Surrogate-model predictions

SiGe [F-43m], Cr migration by the interstitial mechanism, ordered zinc-blende, charge 0 by ML-HSE06 -> migration energy 0.84 eV
AlAs [F-43m], Cl_As + V_As complex with charge +3, zinc-blende by estimated r2SCAN -> long-range migration barrier 2.41 eV
tetragonal ZrO2, Sn_Zr + V_Zr complex with charge -4 by ML-predicted r2SCAN -> migration enthalpy 2.94 eV
C [Fd-3m], -2 state of O_C + V_C complex, diamond-cubic by ML-predicted r2SCAN -> rate-limiting migration barrier 6.17 eV
ZnSe [F-43m], +4 state of Zr interstitial, zinc-blende by surrogate HSE06 -> migration energy 1.89 eV
NiSi [Pnma], Sn substituting Si and migrating via a Si vacancy, orthorhombic by estimated r2SCAN -> migration energy 1.83 eV
ZrSiO4 [I41/amd], +2 state of interstitial Be atoms, zircon-type by ML-predicted r2SCAN -> migration barrier 0.39 eV
ZnTe, -1 state of La substituting Zn and migrating via a Zn vacancy, zinc-blende by ML-predicted r2SCAN -> kinetic barrier to long-range diffusion 1.65 eV
TiO2, Mn interstitial with charge +3, rutile by ML-predicted r2SCAN -> kinetic barrier to long-range diffusion 1.02 eV
BN [F-43m], Br interstitial with charge +1, zinc-blende by ML-predicted HSE06 -> migration enthalpy 2.88 eV
CdTe [F-43m], Pd migration by the interstitial mechanism, zinc-blende, charge +1 by ML-predicted r2SCAN -> migration barrier 0.28 eV
HfO2 [P21/c], Se atom at an interstitial site in the -2 charge state, monoclinic by ML-r2SCAN -> rate-limiting migration barrier 1.89 eV
bulk 2H-WS2, interstitial Sc atoms with charge +1 by ML-estimated HSE06 -> migration enthalpy 1.39 eV
rhombohedral YOF, diffusing Si interstitials in the +4 charge state by surrogate r2SCAN -> migration barrier 2.22 eV
In2O3 [Ia-3], interstitially diffusing He in the +2 charge state, bixbyite by ML-HSE06 -> kinetic barrier to long-range diffusion 1.13 eV
4H-SiC, Ti(i)(+4) by ML-HSE06 -> energy barrier for diffusion (excluding formation) 2.52 eV